Rough figures, taken from calculations and perturbed at random.

Approximate PBE0 puts the E(-/2-) - E_VBM for the C_{N}–V_{N} center in h-BN (remark: C_N–v_N(-1) has rearranged away from the named sites; at or just beyond a band edge in HSE06) at 5.82 eV.
At the approximate DFT-HSE06 level, the energy barrier for migration within the (0 0 1) plane for S migration by the interstitial mechanism in GaN (P63mc, wurtzite, charge 0) is 1.42 eV.
The approximate r²SCAN+rVV10 result for the unrelaxed W_sep of As(0001)/1L ZrSe₂ is about 0.82 J m⁻².
Here the band offset shift (Si₀.₅Ge₀.₅ − Si) for C in place of Ge or Si at the interface of Si0.5Ge0.5 on Si(110) (0.6×10¹⁴ per cm²) (remark: the alloy is an ordered stand-in) is given by approximate DFT-r2SCAN as 0.01 eV.
The value we adopt for the approximate HSE06 + spin-orbit coupling ΔEc (InAs₀.₈₁₂₅P₀.₁₈₇₅ relative to InAs) of the InAs/InP₀.₁₈₇₅As₀.₈₁₂₅ interface, (110) orientation, at the in-plane lattice constant of In₀.₉₃₇₅Ga₀.₀₆₂₅As is 0.17 eV.
Modelling Dy₂O₃(110) on ferroelectric orthorhombic ZrO₂(110) (remark: 4f levels left out) with approximate r²SCAN+rVV10 with HSE06 band edges, one finds that the ΔEv (Dy₂O₃ relative to ZrO₂) is about -0.40 eV.
Using approximate DFT-r2SCAN, we find that the upper bound to the energy barrier for migration in three dimensions for diffusion of interstitial C in θ-Al₂O₃ (No. 12, charge state -2) is 3.92 eV.
The approximate r²SCAN+rVV10 with HSE06 band edges functional places the ΔEv (InGaO₃ relative to GaAs) for InGaO₃(112̄0) on GaAs(110) at about -2.83 eV.
For the ΔEc (MoO₃ relative to Bi₂Te₃) of MoO₃/Bi₂Te₃ bilayer (remark: unreliable, as it has next to no gap), approximate r²SCAN+rVV10 with HSE06 band edges yields about -0.3 eV.
Result for CdBr₂/MoTeS bilayer (remark: this method failed a lab check: barrier for holes), approximate r²SCAN+rVV10 with HSE06 band edges level, ΔEv (MoTeS relative to CdBr₂): 1.58 eV.
For the segregation energy relative to bulk silicon for zinc occupying Ge or Si lattice sites at the interface of Si₀.₇₅Ge₀.₂₅ on (110)-oriented silicon (1.19·10¹⁴ at./cm²) (remark: the alloy is an ordered stand-in), the approximate DFT-r2SCAN value is about -0.26 eV.
With approximate DFT-HSE06, the pair binding energy (energy released on pairing) for Fermi energy at mid-gap for interstitial H next to interstitial H in bixbyite In2O3 (Ia-3) is -0.22 eV.
In this work, the hole injection barrier for Pmmn Cu3Sn(100) on R-3m RbErS2(10-14) (remark: this method failed a lab check: a barrier's change between two metals on one substrate; 4f levels left out) at the approximate r²SCAN+rVV10 with HSE06 band edges level is 2.03 eV.
The approximate DFT-HSE06 pair binding energy (energy released on pairing) for Fermi energy at mid-gap for the Al_{Si}–Hᵢ center in beta-Si₃N₄ is 1.1 eV.
Note on the boron dopant replacing germanium at film site 11, next to 5 Ni and 2 Ge atoms, in sample 2 of an amorphous Ni₀.₅₀Ge₀.₅₀ contact to germanium: change in electron Schottky barrier height with approximate HSE06 + spin-orbit coupling is about 0.04 eV.
Approximate DFT-r2SCAN E(2-/3-) - E_VBM for the C_{O}–Mg_{Al} center in alpha-Al₂O₃ (remark: C_O–Mg_Al(-3) has rearranged away from the named sites): about 3.63 eV.
